ML-DFT (r2SCAN) predicts that triclinic Cr6BN3 (space group P1, No. 1) has a ρ·λ of 72 ×10⁻¹⁶ Ω m².
ML-DFT (r2SCAN) gives tetragonal Ti2Cu2Ni2GaAl (space group P-4m2, No. 115) a second-order elastic constant C33 of 210 GPa.
ML-DFT (r2SCAN) gives monoclinic Sc3BeN (space group Pm, No. 6) a density of 3.20 g/cm³.
ML-r2SCAN+SOC predicts that LiYCr2O8 (space group P-3m1) has a spin-splitting coefficient α_CB of 0.0000 eV Å.
ML-r2SCAN+rVV10 gives rhombohedral Yb2InS (space group R-3m, No. 166) an ε′(633 nm) of -2.5.
ML-DFT (r2SCAN) gives Ag6ZnIn (space group P4/mmm) an atomic volume of 17.4 Å³/atom.
ML-DFT (r2SCAN) gives tetragonal SrNi2AsSb (space group I4mm, No. 107) a C_abs/V of a small sphere in water (400–700 nm) of 23.9 μm²/μm³.
ML-DFT (r2SCAN) predicts that orthorhombic Rb2BiAlS4 (space group Pmn21, No. 31) has a hole effective mass along [001] of 3.4 m₀.